{"compound": "Zr(0001) deposited on MoN(0001) (δ-MoN type)", "method": "ML-r²SCAN+rVV10", "remark": "this method failed a lab check", "work of separation [J/m^2]": 5.46}
{"compound": "Ru(0001) deposited on VC(001) (rock salt type)", "method": "ML-r²SCAN+rVV10", "remark": "this method failed a lab check", "work of separation [J/m^2]": 3.70}
{"compound": "CuAu(101) on Mo-ended Mo3Si(001) (A15 structure)", "method": "ML-r²SCAN+rVV10", "remark": "this method failed a lab check", "work of separation [J/m^2]": 3.11}
{"compound": "Rh(001) deposited on Mo2C(111) (ζ-Fe2N type)", "method": "ML-r²SCAN+rVV10", "remark": "this method failed a lab check", "work of separation [J/m^2]": 4.59}
{"compound": "Ir(111) on W2C(101) (ζ-Fe2N structure)", "method": "ML-r²SCAN+rVV10", "remark": "this method failed a lab check", "work of separation [J/m^2]": 4.64}
{"compound": "Na(110) deposited on Mo2C(111) (ζ-Fe2N type)", "method": "ML-r²SCAN+rVV10", "remark": "this method failed a lab check", "work of separation [J/m^2]": 1.44}
{"compound": "Au(111) deposited on LaScO3(001) (orthorhombic perovskite type)", "method": "ML-r²SCAN+rVV10", "remark": "this method failed a lab check", "work of separation [J/m^2]": 0.90}
{"compound": "Ni(001) deposited on B-terminated TiB2(0001) (aluminium diboride type)", "method": "ML-r²SCAN+rVV10", "remark": "this method failed a lab check", "work of separation [J/m^2]": 5.51}
{"compound": "NiAl(110) on YB6(111) (calcium hexaboride structure)", "method": "ML-r²SCAN+rVV10", "remark": "this method failed a lab check", "work of separation [J/m^2]": 1.95}
{"compound": "In(101) on CaMoO4(001) (scheelite structure)", "method": "ML-r²SCAN+rVV10", "remark": "this method failed a lab check", "work of separation [J/m^2]": 0.36}
{"compound": "Hf(0001) deposited on Ti-terminated Ti2SC(0001) (211 MAX type)", "method": "ML-r²SCAN+rVV10", "remark": "this method failed a lab check", "work of separation [J/m^2]": 4.05}
{"compound": "Pb(001) deposited on LaInO3(001) (orthorhombic perovskite type)", "method": "ML-r²SCAN+rVV10", "remark": "this method failed a lab check", "work of separation [J/m^2]": 0.63}